{"compound": "a-Se-Si-Te (19 at.% Si and 10 at.% Te, balance Se)", "method": "ML-r2SCAN+D3", "remark": "a learned potential made the glass", "formation energy [eV/atom]": -0.18}
{"compound": "I4_1/a CaWO4(001)/Cmc2_1 Sr2Nb2O7(010)", "method": "ML-r2SCAN+rVV10 with HSE06 band edges", "valence offset (film less substrate) [eV]": -0.31}
{"compound": "Zr2PS2", "space_group": "R-3m", "system": "(10-11) surface plane", "method": "ML-r2SCAN+rVV10", "work function [eV]": 4.89}
{"compound": "MgMn2Ag4Pd5Pt2", "space_group": "R-3m", "system": "(10-11) surface plane", "method": "ML-r2SCAN", "surface energy [J/m²]": 1.50}
{"compound": "P4_2/mmc PtS(101)/Pnma LaGaO3(100)", "method": "ML-r2SCAN+rVV10", "remark": "this method failed a lab check", "work of separation [J/m²]": 1.25}
{"compound": "SrHo2O2", "space_group": "I4/mmm", "method": "ML-PBEsol", "shear modulus [GPa]": 20.2}
{"compound": "HoB2C2", "space_group": "P4/mbm", "method": "ML-r2SCAN", "resistivity at 300 K [μΩ cm]": 16.8}
{"compound": "Ge with an amorphous Hf0.7Ti0.3O1.45N0.36 overlayer", "method": "ML-r2SCAN with hybrid band edges", "remark": "a learned potential made the glass; this method failed a lab check", "electron barrier [eV]": 1.54}
{"compound": "Sb3Ru on amorphous SiO2", "method": "ML-r2SCAN", "remark": "a learned potential made the glass", "unrelaxed work of separation [J/m²]": 0.04}
{"compound": "InP/In0.1875Al0.8125As0.4375Sb0.5625 on InP(001)", "method": "ML-HSE06+SOC", "remark": "this method failed a lab check", "hole barrier from the first layer into the second [eV]": -0.65}
{"compound": "crystalline Ta3AlC4/amorphous SiO2 gate stack", "method": "ML-r2SCAN", "remark": "a learned potential made the glass; this method failed a lab check", "effective work function [eV]": 3.94}
{"compound": "orthorhombic LaYbO3", "space_group": "Pnma", "system": "O vacancy (V_O)", "method": "ML-HSE06", "remark": "further charges may be stable", "transition level above valence band (0/-1) [eV]": 4.19}
{"compound": "Ba3CaMn3Si5", "space_group": "R-3m", "method": "ML-r2SCAN", "resistivity at 300 K [μΩ cm]": 143}
{"compound": "NiPd2Pt", "space_group": "P4mm", "method": "ML-r2SCAN", "shear modulus [GPa]": 78}
{"compound": "Rb2Pa4I17Br", "space_group": "P2/c", "method": "ML-r2SCAN+rVV10", "energy of formation [eV per atom]": -1.26}
{"compound": "AgMg/amorphous Al2O3 gate stack", "method": "ML-r2SCAN", "remark": "a learned potential made the glass", "unrelaxed work of separation [J/m²]": 1.61}
{"compound": "monolayer ZrS2 on RhTe2", "method": "ML-r2SCAN+rVV10", "unrelaxed work of separation [J/m²]": 0.28}
{"compound": "Ba3CeRu2Se9", "space_group": "P-3m1", "system": "Ce and Ru on each other's sites, charge: 0", "method": "ML-r2SCAN", "energy to exchange two nearby atoms [eV]": 2.06}
{"compound": "MnMoO4", "space_group": "Pnma", "method": "ML-r2SCAN+U and HSE06", "electronic permittivity": 3.70}
{"compound": "a-S-Sb-Ge (30 at.% Sb and 14 at.% Ge, balance S)", "method": "an ML model of a learned potential", "density [g/cm³]": 3.78}
{"compound": "amorphous Zr92Pd8 oxide", "method": "ML-r2SCAN+rVV10", "remark": "a learned potential made the glass", "Young's modulus [GPa]": 136}
{"compound": "Cu6Zn3Sn3Se4S8", "space_group": "Cm", "system": "Tb on Sn's site", "method": "ML-HSE06", "remark": "further charges may be stable; 4f levels left out", "transition level above valence band (0/-1) [eV]": 0.04}
{"compound": "RaZrCuSn2O8", "space_group": "C2/m", "method": "ML-r2SCAN", "mean electron mass [electron masses]": 8.7}
{"compound": "1L α-In2Se3 (octahedral In down) contacted by NiSi2(111)", "method": "ML-r2SCAN+rVV10 with HSE06 band edges", "remark": "this method failed a lab check", "electron barrier [eV]": -0.44}